Rough figures, taken from calculations and perturbed at random

| formula | symmetry | case | method | result |
|---|---|---|---|---|
| polar orthorhombic HfO2 | - | F_i^-1 | approximate HSE06 | migration barrier (along [1 0 0]) 0.79 eV |
| α-quartz SiO2 | - | 1NN complex of one B atom in place of a host Si atom with an interstitial K atom | approximate HSE06 | energy released by the reaction B_Si(0) + K_i(+1) → B_Si–K_i(+1) 0.59 eV |
| GeO2 | P42/mnm | vacancy-mediated W diffusion, rutile, on Ge's site, paired with a vacancy of Ge, charge -2 | approximate r2SCAN | migration barrier (along [0 0 1]) 4.95 eV |